About these data: all values are estimated by a machine-learned model of the named method and are neither calculated nor measured. Some random noise has been added.

For a system consisting of a pair made of a substitutional gallium dopant and a substitutional magnesium dopant in Si-I, the ML-estimated HSE06 hybrid DFT binding energy (positive if they attract) (between neutral defects) is 0.4 eV.
The association energy (positive if bound) for neutral defects obtained with ML-estimated HSE06 hybrid DFT for a S–Zn defect pair (S_i–Zn_i) in zinc-blende GeSi (an ordered alloy) is 1.4 eV.
This section concerns Ba on Si's site next to interstitial Ta in zinc-blende SiGe (F-43m, an ordered alloy), whose pair binding energy (> 0 is attractive) for neutral defects in ML-estimated HSE06 hybrid DFT is 2.4 eV.
With exchange and correlation described by ML-estimated HSE06 hybrid DFT, the total cluster binding energy for a complex of one vacancy and one As and three Al on adjoining lattice sites in α-Ge (remark: all defects neutral) is 2.6 eV.
For the C$_\text{i}$–Ta$_\text{Ge}$ pair in zinc blende SiGe (ordered alloy), the ML-estimated HSE06 hybrid DFT complex binding energy (neutral defects, positive = bound) is about 3.2 eV.
For an interstitial platinum atom complexed with an interstitial palladium atom in Ge, the binding energy (positive if they attract) (between neutral defects) expected from ML-estimated HSE06 hybrid DFT is 1.43 eV.
For a single Zn interstitial bound to a cluster of two Sb substituted next to a vacancy in diamond cubic Si (Fd-3m), the neutral-interstitial binding energy expected from ML-estimated HSE06 hybrid DFT is about 4.4 eV.
